| Compound | Symmetry | System | Method | Remark | Result |
|---|---|---|---|---|---|
| cubic Nb3Sn(110) contact on cubic MgSc2S4(110) | - | - | ML-r2SCAN+rVV10 with HSE06 band edges | this method failed a lab check | electron injection barrier 0.19 eV |
| RuRhSn4 | #227 | Ru–Rh antisite pair, charge: 0 | ML-DFT (r2SCAN) | - | site-exchange energy for two neighboring atoms 0.23 eV |
| RuIr2 | #164 | (0001) facet | ML-RPBE | - | adsorption energy of OOH calculated with the RPBE functional 3.88 eV |
| junction between GaAs and AlxGa1−xAs (x = 0.6875) (substrate: Al0.625Ga0.375As(001)) | - | - | ML-HSE06 + spin-orbit coupling | this method failed a lab check | conduction band discontinuity ΔEc (positive if higher in Al0.6875Ga0.3125As) 0.27 eV |
| Rh | Fm-3m | dilute Ru solute | ML-DFT (r2SCAN) | - | enthalpy of solution from the pure element 0.11 eV |
| Fe2TeS2 | #109 | - | ML-r2SCAN+rVV10 | - | average lattice thermal conductivity κL at 300 K without isotope scattering (Boltzmann transport equation, r2SCAN) 4.4 W/m·K |
| AgH10C8NO5F2 | P21/c | - | ML-r2SCAN+rVV10 | without LO-TO splitting | ω_max(Γ) 3504 cm^-1 |
| La3Rh7B2 | #166 | (01-15) facet | ML-DFT (r2SCAN) | - | WF 3.31 eV |
| V2(CN2)F2 | P-3m1 | at 300 K | ML-DFT (r2SCAN) | - | isotopically pure κph 10.4 W/m·K |
| Si0.03125Ge0.96875/Ge on Si0.75Ge0.25(001) | - | - | ML-HSE06 + spin-orbit coupling | this method failed a lab check | conduction band discontinuity ΔEc (positive if higher in Ge) 0.01 eV |
| LiSc3Si2 | P21/m | (21-1) surface | ML-DFT (r2SCAN) | - | WF 3.54 eV |
| Hf0.61La0.33Y0.06O0.847N0.639 glass | - | - | ML-r2SCAN+rVV10 | a learned potential made the glass | Young's modulus 115 GPa |